Estimates, from a fitted model

# ML-estimated volume per atom [Å³]; ML-estimated enthalpy of formation [eV/atom]; ML-estimated thermal conductivity λ [W m⁻¹ K⁻¹]; ML-estimated bulk modulus [gigapascals]
Tb₂DyBrO₄: 16.91 -3.65 2.84 96
ErHgRu: 19.89 -0.41 17.6 112
Zr₃Sr₃CuF₂₀: 14.50 -3.84 1.40 44.5
RbZn4BP2O11 [P21/m]: 12.90 -2.33 1.88 66
BaNiGe₂S₆ [C2/c]: 22.6 -0.92 1.14 38.4
Cs₂TeTm₂B₂O₁₀: 14.02 -2.73 1.50 105
AgEuAsSe4 [Ama2]: 25.5 -0.76 0.64 38.8
Au₀.₉S₀.₁Bi₃: 28.7 -0.01 7.1 52